At the ML-r2SCAN level, orthorhombic BaCu3Sn2 (Pmc2_1, No. 26) shows a Debye characteristic temperature from the first moment of the phonon spectrum of 219 K.
At the ML-r2SCAN level, hexagonal NaLa2Pd3 (P-6, No. 174) shows an ε2 at 0.75 eV excluding the intraband (Drude) term of 41.
At the ML-r2SCAN level, monoclinic La2V2Cr7GeC3 (C2, No. 5) shows a D_calc of 6.5 g cm⁻³.
According to ML-r2SCAN, tetragonal Zr4TiMnSb2 (I4/mcm, No. 140) (remark: probably metallic, and in good metals electrons carry most of the heat) has a κph,min of 0.78 W/(m·K).